Estimated by a model fitted to DFT

| Compound | Functional | Remark | W_sep [J m⁻²] |
|---|---|---|---|
| P6422 TaSi2(0001) on P63/mmc InSe(0001) | surrogate r²SCAN+rVV10 | this method failed a lab check: work of separation | 0.68 |
| P63/mmc Pt2B(0001) on Cmcm ZrSi(001) | surrogate r²SCAN+rVV10 | - | 3.71 |
| VB2(10-12) on a Na3AgO2(110) substrate | surrogate r²SCAN+rVV10 | this method failed a lab check: work of separation | 2.36 |
| Fm-3m NdSb(100) on R-3c Ti2O3(11-20) | surrogate r²SCAN+rVV10 | - | 1.31 |
| WC(10-11) on a TmMg(100) substrate | surrogate r²SCAN+rVV10 | - | 3.64 |
| TiSi2(021) [Cmcm] on a PrHg(110) substrate | surrogate r²SCAN+rVV10 | - | 2.17 |
| Li(110) on a CaAg(010) substrate | surrogate r²SCAN+rVV10 | - | 0.95 |
| CoB(210) on a Mg2Sn(110) substrate | surrogate r²SCAN+rVV10 | this method failed a lab check: work of separation | 2.16 |
| TiSb2(101) on a ZrRu(100) substrate | surrogate r²SCAN+rVV10 | - | 3.51 |
| LaMg(110) on a Mo3Si(110) substrate | surrogate r²SCAN+rVV10 | - | 2.98 |
| Ta2N(0001) on a Rh(100) substrate | surrogate r²SCAN+rVV10 | - | 6.96 |
| LaBi(100) on a Co2FeSi(111) substrate | surrogate r²SCAN+rVV10 | - | 2.3 |
| VP(10-10) on a Ta5B6(010) substrate | surrogate r²SCAN+rVV10 | - | 4.95 |
| HfN(100) on an Ag2SiO3(001) substrate | surrogate r²SCAN+rVV10 | this method failed a lab check: work of separation | 2.33 |
| Cs2ZrCl6(110) on an Ag2O3(010) substrate | surrogate r²SCAN+rVV10 | - | 0.56 |
| TmTl(111) on a Ti6Ge5(110) substrate | surrogate r²SCAN+rVV10 | - | 2.56 |
| SrPd2(100) on a BaO(100) substrate | surrogate r²SCAN+rVV10 | this method failed a lab check: work of separation | 1.33 |
| c-BN(110) on a KO(010) substrate | surrogate r²SCAN+rVV10 | - | 0.52 |
| Cmcm LaRh(001) on Fm-3m BaO(100) | surrogate r²SCAN+rVV10 | this method failed a lab check: work of separation | 0.91 |
| F-43m GaAs(110) on I41/a SrZnF4(001) | surrogate r²SCAN+rVV10 | - | 0.79 |
| Mo3Ge(111) on a NdMg2(111) substrate | surrogate r²SCAN+rVV10 | - | 3.11 |
| Pd3S(001) on an ErMg(100) substrate | surrogate r²SCAN+rVV10 | - | 4.36 |
| P-3m1 Sb2Te(0001) on Im-3m Cr(110) | surrogate r²SCAN+rVV10 | - | 1.92 |
| Ta2C(10-10) on a MoB(001) substrate | surrogate r²SCAN+rVV10 | - | 5.43 |
| interface between Fe(110) and LaGaO3(100) | surrogate r²SCAN+rVV10 | this method failed a lab check: a work of adhesion's change between two substrates | 1.83 |
| Re(0001) on a RuAl(110) substrate | surrogate r²SCAN+rVV10 | - | 5.33 |
| Cr5B3(101) on a LaCuO3(01-12) substrate | surrogate r²SCAN+rVV10 | - | 5.7 |
| CeO2(111) on a Si(100) substrate | surrogate r²SCAN+rVV10 | - | 1.82 |
| Hf3Ge2(110) on a Cr2AlC(0001) substrate | surrogate r²SCAN+rVV10 | - | 4.64 |
| interface between Pd(111) and CaZrO3(001) | surrogate r²SCAN+rVV10 | this method failed a lab check: a work of adhesion's change between two substrates | 1.36 |
| Cu(111) on a Pt6Si5(001) substrate | surrogate r²SCAN+rVV10 | - | 3.29 |
| β-W(100) on a CdBr2(0001) [4H polytype] substrate | surrogate r²SCAN+rVV10 | this method failed a lab check: work of separation | 0.63 |